1. (101)-oriented Sc₂ONi₆Al₃ surface [I4/mmm, no. 139]: ML-r²SCAN γ_surf 1.84 J m-2
2. (012)-oriented Zn₂BN₂F surface [Pnma, no. 62], from the bulk band edges: ML-r²SCAN ionization potential 6.14 eV
3. (101̄1)-oriented HfNb₂Ta₉ surface [P3m1, no. 156]: ML-r²SCAN γ_surf 2.54 J m-2
4. CaLaHoSe₂S₂ [P2₁, no. 4]: ML-HSE06 (remark: 4f levels left out) predicted E_gap 2.33 eV
5. (131)-oriented Pd₃AuAl₂ surface [Cmmm, no. 65]: ML-r²SCAN work function 4.84 eV
6. RhMgSi [R-3m], (01-12) surface: ML-r²SCAN work function 3.94 eV
7. InMoRuO₆ [P3̄1c, no. 163]: ML-r2SCAN+U (remark: without LO-TO splitting) highest Γ-point phonon frequency 733 cm⁻¹
8. Sr2DyNbO6 [P21/c]: ML-r2SCANh ε_s 31.0
9. Rb₃VO₃S [P2₁/m, no. 11]: ML-r²SCAN ε_s 7.0
10. Mn4Bi3S [I-42m]: ML-PBEsol + SOC room-temperature resistivity 89 uOhm cm
11. a-SiO₂/a-HfO₂ interface with V–B oxide interlayer (cation ratio 75:25): ML-r²SCAN (remark: a learned potential made the glass; this method failed a lab check; the HfO2 is largely crystalline) V_t shift -0.206 V
12. C₁₄H₁₉NO₅S [P2₁, no. 4]: ML-HSE06 predicted E_gap 5.08 eV
13. Nb₅N₄ [I4₁/amd, no. 141]: ML-r²SCAN compression modulus 302 GPa
14. Y2Tm6ScAg9Te18 [P-3m1]: ML-r2SCAN+rVV10 effective hole mass 0.34 mₑ
15. CsPaSb2 [R-3m]: ML-HSE06 predicted E_gap 1.33 eV
16. AuRe on amorphous Al2O3 with 4.5 O/nm² between them: ML-r²SCAN (remark: a learned potential made the glass) ideal work of separation with unrelaxed surfaces 1.86 J m-2